At the ML-r2SCAN level, Li₄Mn₂Bi₂S₇ in P3̄m1 shows a compression modulus of 50.5 GPa. According to ML-r2SCAN, Zr₆AuC₄ in Cmcm has a formation energy from the elements of -0.90 eV atom⁻¹. According to ML-r2SCAN+rVV10, Ce₂SiPbBr₆ in P6₃/mmc has an effective mass of electrons of 16.3 mₑ. At the ML-HSE06 level, the (011̄2) facet of CaCdO₂ in R3̄m (from the bulk band edges) shows an IP of 6.42 eV.